Calculated results with some random noise added

formula	symmetry	case	method	remark	result
hafnon, HfSiO4	-	B_Si-V_O pair	approximate HSE06	B_Si–v_O(-4) has rearranged away from the named sites; some electrons of B_Si–v_O(-4) may be the host's own; B_Si–v_O(-4) may not be converged; B_Si–v_O(-5) has rearranged away from the named sites; some electrons of B_Si–v_O(-5) may be the host's own; B_Si–v_O(-5) may not be converged	ε(-4/-5) − E_V 6.68 eV
orthorhombic Si2N2O	-	H interstitial	approximate HSE06	-	transition level above valence band (+1/-1) 3.56 eV
ferroelectric orthorhombic HfO2	-	O vacancy	approximate HSE06	-	position of the -1/-2 level above the VBM 5.1 eV
wurtzite GaN	-	arsenic on the nitrogen site paired with an extra, interstitial nitrogen atom	approximate HSE06	As_N–N_i(+3) has rearranged away from the named sites	transition level above valence band (+3/+1) 1.78 eV
4H-SiC	-	Cl_C-H_i pair	approximate HSE06	-	transition level above valence band (+1/0) 2.39 eV
α-Al2O3	-	C_Al substitution next to La on the Al site	approximate HSE06	C_Al–La_Al(-4) has rearranged away from the named sites; the host may rearrange around C_Al–La_Al(-4); C_Al–La_Al(-4) may not be converged; C_Al–La_Al(-5) can rearrange into a lower defect; C_Al–La_Al(-5) has rearranged away from the named sites; the host may rearrange around C_Al–La_Al(-5); C_Al–La_Al(-5) may not be converged	transition level above valence band (-4/-5) 7.11 eV
monoclinic ZrO2	-	Nb atom occupying a Zr site beside C at an O site	approximate HSE06	C_O–Nb_Zr(+7) may not be converged; the host may rearrange around C_O–Nb_Zr(+5); C_O–Nb_Zr(+5) may not be converged	ε(+7/+5) referenced to the valence band edge 1.86 eV
beta-Ga2O3	C2/m	carbon atom occupying an oxygen site paired with zirconium at a gallium site	approximate HSE06	C_O–Zr_Ga(+4) has rearranged away from the named sites; C_O–Zr_Ga(+4) may not be converged	transition level above valence band (+4/+1) 2.17 eV
α-quartz SiO2	-	Sn on the Si sublattice directly beside the O_i defect	approximate HSE06	-	position of the +1/0 level above the VBM 1.9 eV
quartz-type GeO2	-	single O vacancy immediately neighbouring substitutional F on the O site	approximate HSE06	-	ε(+1/-1) − E_V 4.53 eV
wurtzite AlN	P63mc	1NN complex of the V_Al defect with Si substituting for Al	approximate HSE06	-	ε(0/-1) − E_V 1.82 eV
hexagonal La2O3	-	N on O's site	approximate HSE06	N_O(+4) may not be converged; the host may rearrange around N_O(+2)	transition level for +4/+2 relative to the VBM 1.64 eV
MgO	Fm-3m	B_Mg-Ti_Mg pair	approximate HSE06	B_Mg–Ti_Mg can rearrange into a lower defect	transition level above valence band (+2/+1) 4.58 eV
C	Fd-3m	1NN complex of N at a site normally held by C with Sn on the C sublattice	approximate HSE06	-	thermodynamic charge transition level (0/-1) from the valence band 3.91 eV
Hf0.5Zr0.5O2 in hafnia's polar orthorhombic form, with Hf and Zr in alternate (001) planes	-	Al on Hf's site next to Y on Zr's site	approximate HSE06	the host may rearrange around Al_Hf–Y_Zr(0)	transition level above valence band (0/-2) 1.89 eV
bulk hexagonal BN	-	first-neighbour pair formed by a vacant B site and Mg occupying one B site	approximate HSE06	Mg_B–v_B(-2) may not be converged; Mg_B–v_B(-3) may not be converged; Mg_B–v_B can rearrange into a lower defect	-2/-3 level, VBM-referenced 5.07 eV
zinc-blende ZnS	-	interstitial H next to interstitial H	approximate HSE06	-	transition level for +2/0 relative to the VBM 0.13 eV
rhombohedral LaAlO3	R-3c	Sr on La's site next to a vacancy of La	approximate HSE06	-	-3/-4 charge-state transition energy above the VBM 0.98 eV
c-In2O3	-	substitutional gallium on the indium sublattice next to a Zn_In substitution	approximate HSE06	the host may rearrange around Ga_In–Zn_In(+1)	thermodynamic charge transition level (+1/0) from the valence band 0.46 eV
cubic GaAs	-	S on As's site next to a vacancy of Ga	approximate HSE06	-	energy of the -1/-2 transition above the valence band top 0.44 eV
SiGe, ordered as zinc blende (the real alloy is random)	-	As in place of one Si atom next to P replacing a Ge atom	approximate HSE06	As_Si–P_Ge(+2) can rearrange into a lower defect; As_Si–P_Ge can rearrange into a lower defect	(+2/+1) level measured from the valence band maximum 0.04 eV
cubic InP	F-43m	Se_P-V_In pair	approximate HSE06	Se_P–v_In(+1) can rearrange into a lower defect; Se_P–v_In can rearrange into a lower defect	ε(+1/0) above the valence band maximum 0.1 eV
InGaZnO4	P2/m	Hf on In's site next to Zn on Ga's site, an ordered alloy	approximate HSE06	-	ε(+1/0) referenced to the valence band edge 0.2 eV
silicon	-	nearest-neighbour pair of a single In atom replacing Si and one B atom in place of a host Si atom	approximate HSE06	-	E(0/-1) − E_VBM 0.8 eV